Properties predicted by machine learning (not simulated directly)

At the ML-r2SCAN+rVV10 with HSE06 band edges level, single-layer Sb2Te3 contacted by CoSi2(110) (remark: this method failed a lab check) shows a Schottky barrier height for electrons of -0.1 eV.
At the ML-r²SCAN level, HfPtBa2O6 (space group P63/mmc) shows a low-frequency dielectric constant of 20.